Estimates, from a fitted model

For each compound: ML-estimated Debye temperature θ_D [K]; ML-estimated melting temperature T_m [K]; ML-estimated atomic volume [Å³/atom]; ML-estimated modulus of elasticity [GPa]
Im-3m Cs0.8Rb1.2, 49, 327, 98.7, 2.08
Fm-3m AlCr0.4Fe0.6S2, 400, 1525, 16.81, 110
Rh0.045Ni0.005ZrTe3, 190, 1424, 28.7, 49.7
HfNbVZnZr, 250, 1579, 18.37, 121
RbMn2Te2, 160, 1329, 31.5, 28.8
Li6Co6C, 360, 954, 12.71, 70
Mg2P0.504Ge0.216Ir5B2, 350, 1904, 12.65, 270
Zn2CoMoO6, 410, 1393, 11.22, 127
NbAl1.53Cu0.47, 530, 1824, 15.34, 265
Ba2Mg, 140, 893, 48.2, 18.5
CaGd13, 170, 1335, 34.1, 46.8
InAs3, 210, 867, 23.1, 57
Rh0.1Zn0.9Sb, 260, 947, 24.7, 81
ScPPd, 390, 1837, 15.69, 184
LaCd3, 190, 1132, 25.1, 61
GdSn2Au2, 170, 1272, 22.7, 71
DyGe2Rh, 270, 1665, 18.41, 123
HfTeSe, 180, 1672, 27.2, 53
CeMn4P12, 650, 1505, 14.45, 255
F-43m LuScCu4, 280, 1218, 15.89, 106
Te0.11S0.89, 180, 450, 25.9, 19.4
YPd6Si6, 380, 1534, 15.02, 179
Zr5SiGe2, 380, 2486, 19.34, 204
P-3m1 ScS2As2, 270, 1295, 22.1, 61
Ti3Si0.63Ge0.37C2, 740, 2460, 12.08, 322
Mn2.15Ir5Si1.5Ga0.5, 290, 1738, 13.76, 255
Ni1.07Fe0.01Ge, 380, 1095, 13.29, 163
Re0.75Zr2.25Ge7, 400, 1613, 17.23, 216
LuO4Cd, 340, 1518, 12.73, 129
Tb3Ni0.4Fe0.6Sb5, 240, 1530, 24.8, 94
Eu3Pd4Ge4, 220, 1389, 20.4, 86
Na3GdCl6, 230, 875, 25.3, 27.5